Surrogate-model predictions

Calculations on TeO₂ (110) covered by AuZn (111) with ML-estimated r²SCAN+rVV10 (remark: this method failed a lab check: work of separation) yield an ideal work of separation (W_sep) of 0.98 J/m².

Calculations on Ba₃SnO (111) covered by Ir (111) with ML-estimated r²SCAN+rVV10 yield an ideal work of separation (W_sep) of 2.83 J/m².

With ML-estimated r²SCAN+rVV10, we obtain for BiOI (001) covered by AcH₂ (110) (remark: this method failed a lab check: work of separation) an ideal work of separation (W_sep) of 0.77 J/m².

With ML-estimated r²SCAN+rVV10, we obtain for the interface between Fe (110) and Re-terminated rhenium diboride-structured ReB₂ (0001) (remark: this method has passed no lab check, and failed one on pairs that react) a separation work of 5.41 J/m².

With ML-estimated r²SCAN+rVV10, we obtain for SrNbO₃ (010) covered by Ni₃Sn₄ (001) an ideal work of separation (W_sep) of 1.74 J/m².

Calculations on NdBO₃ (101) covered by ScAlN₂ (010) [wurtzite (10-10)] with ML-estimated r²SCAN+rVV10 yield an ideal work of separation (W_sep) of 1.72 J/m².

With ML-estimated r²SCAN+rVV10, we obtain for I41md TaP(001) on Cmc21 MoP2(111) an ideal work of separation (W_sep) of 4.38 J/m².

With ML-estimated r²SCAN+rVV10, we obtain for Ir (110) covered by ZrH₂ (101) an ideal work of separation (W_sep) of 4.06 J/m².

Calculations on the interface between Ru (0001) and rhombohedral trifluoride-structured AlF₃ (112̄0) with ML-estimated r²SCAN+rVV10 (remark: this method failed a lab check: a work of adhesion's change between two substrates) yield a separation work of 0.36 J/m².

Calculations on GaAs (100) covered by Ar (100) with ML-estimated r²SCAN+rVV10 yield an ideal work of separation (W_sep) of 0.14 J/m².

With ML-estimated r²SCAN+rVV10, we obtain for P-6m2 WC(11-20) on Pm-3m HoRh(110) an ideal work of separation (W_sep) of 3.67 J/m².

Calculations on CuScS₂ (112̄0) covered by LaMg (100) with ML-estimated r²SCAN+rVV10 (remark: this method failed a lab check: work of separation) yield an ideal work of separation (W_sep) of 1.75 J/m².

With ML-estimated r²SCAN+rVV10, we obtain for Im-3m Na(110) on Pm-3m RuAl(100) an ideal work of separation (W_sep) of 1.76 J/m².

With ML-estimated r²SCAN+rVV10, we obtain for I-42d CuAlSe2(101) on Pm-3m Ca3BiN(110) an ideal work of separation (W_sep) of 0.96 J/m².

With ML-estimated r²SCAN+rVV10, we obtain for Cu₃Sn (100) covered by Pd (111) an ideal work of separation (W_sep) of 3.82 J/m².

With ML-estimated r²SCAN+rVV10, we obtain for Pm-3m TiRu(110) on Ia-3 Mg3P2(110) (remark: this method failed a lab check: work of separation) an ideal work of separation (W_sep) of 2.74 J/m².

Calculations on Ti₃Se₄ (101̄0) covered by Mo₃Ga (110) with ML-estimated r²SCAN+rVV10 yield an ideal work of separation (W_sep) of 2.75 J/m².

Calculations on P63/mmc Mg(0001) on R-3c GaF3(0001) with ML-estimated r²SCAN+rVV10 (remark: this method failed a lab check: work of separation) yield an ideal work of separation (W_sep) of 2.07 J/m².

Calculations on Pmmn Cu3Ge(001) on P63/mmc Sm(0001) with ML-estimated r²SCAN+rVV10 yield an ideal work of separation (W_sep) of 2.68 J/m².

With ML-estimated r²SCAN+rVV10, we obtain for Fm-3m Au(100) on Fm-3m HgF2(111) (remark: this method failed a lab check: work of separation) an ideal work of separation (W_sep) of 0.9 J/m².

Calculations on the interface between Zr (0001) and Si-terminated A15-structured V₃Si (111) with ML-estimated r²SCAN+rVV10 (remark: this method has passed no lab check, and failed one on pairs that react) yield a separation work of 4 J/m².

With ML-estimated r²SCAN+rVV10, we obtain for TmNiSb (110) covered by YNiBi (100) an ideal work of separation (W_sep) of 2.07 J/m².

Calculations on rhombohedral LaAlO₃ (011̄2) covered by tetragonal ZrO₂ (001) with ML-estimated r²SCAN+rVV10 yield an ideal work of separation (W_sep) of 1.38 J/m².

Calculations on B (011̄2) covered by YNi₂ (110) with ML-estimated r²SCAN+rVV10 (remark: this method failed a lab check: work of separation) yield an ideal work of separation (W_sep) of 4.26 J/m².

Calculations on I4/mcm Ta2B(001) on Fm-3m Li2Se(110) with ML-estimated r²SCAN+rVV10 (remark: this method failed a lab check: work of separation) yield an ideal work of separation (W_sep) of 1.22 J/m².

Calculations on Pm-3m FeNi3(111) on R-3m B13C2(01-12) with ML-estimated r²SCAN+rVV10 yield an ideal work of separation (W_sep) of 3.97 J/m².

Calculations on Cu₂O (110) covered by VTc (110) with ML-estimated r²SCAN+rVV10 (remark: this method failed a lab check: work of separation) yield an ideal work of separation (W_sep) of 2.91 J/m².

With ML-estimated r²SCAN+rVV10, we obtain for Xe (100) covered by RuSe₂ (100) an ideal work of separation (W_sep) of 0.27 J/m².

Calculations on the interface between Sb (0001) and B-terminated aluminium diboride-structured AlB₂ (0001) with ML-estimated r²SCAN+rVV10 (remark: this method has passed no lab check, and failed one on pairs that react) yield a separation work of 0.51 J/m².

Calculations on Y₃TaO₇ (100) covered by NbRu (101) with ML-estimated r²SCAN+rVV10 (remark: this method failed a lab check: work of separation) yield an ideal work of separation (W_sep) of 1.88 J/m².

Calculations on RbNdO₂ (0001) covered by Ba₃SiO₅ (112) with ML-estimated r²SCAN+rVV10 yield an ideal work of separation (W_sep) of 0.81 J/m².

With ML-estimated r²SCAN+rVV10, we obtain for InP (110) covered by SmRh (110) (remark: this method failed a lab check: work of separation) an ideal work of separation (W_sep) of 1.99 J/m².